body-centered tetragonal In (110) on a cubic ScSe (100) substrate, coincidence cell 2 / ML-r2SCAN+rVV10 (remark: this method failed a lab check) / interface separation energy 0.91 J/m²
HoY3LaSb3Te12 [P-1], Te interstitial migration, path: the easiest / ML-r2SCAN+rVV10 on a learned potential's paths / migration barrier 0.48 eV
SrPd4As2 [P42/mnm] / ML-DFT-r2SCAN / incompressibility 121 GPa
W2CuErO8 [P2/c], (010) slab / ML-DFT-r2SCAN (remark: 4f levels left out) / ionization potential 5.10 eV
Zn4CdO5 [I-4m2], substitutional Li on the Cd site (LiCd) / ML-DD-RSH-CAM (remark: further charges may be stable) / trap level E_t − E_v (-1/0) 1.07 eV
TePdSeCl6 [C2] / ML-r2SCAN+rVV10 / hole effective mass m_h* 2.44 mₑ
amorphous S94Mg6 oxide / ML-r2SCAN+rVV10 (remark: a learned potential made the glass) / Young's modulus 40.9 GPa
WSeS [P-6m2], N on Se's site, in the growth that favours it most / ML-r2SCAN+rVV10 with HSE06 band edges (remark: further charges may be stable) / midgap formation energy 1.03 eV
PdBa2F6 [Cmce] / ML-DFT-r2SCAN / effective mass of electrons 30 mₑ
zirconium hafnium oxynitride glass (Zr0.68Hf0.32O1.217N0.522) / ML-r2SCAN+rVV10 (remark: a learned potential made the glass) / dens. 6.97 g/cm^3
amorphous Ge34As20Se46 / an ML model of a learned potential / dens. 4.48 g/cm^3
Tl (0001)/paratellurite-type TeO2 (100) interface / ML-r2SCAN+rVV10 with HSE06 band edges / electron barrier height 1.50 eV
Na8La2NiPtO12 [R3] / ML-r2SCAN+U / estimated E_g 0.65 eV
CuPt4Mn3 [Pmmm] / ML-DFT-r2SCAN / estimated E_g 0.00 eV
amorphous Mo79Ta11Hf10 oxide / ML-r2SCAN with HSE06's shift (remark: a learned potential made the glass; this method failed a lab check) / estimated Tauc-plot optical bandgap 3.98 eV
Ru3HoC [Cm] / ML-DFT-PBEsol / G-modulus 100 GPa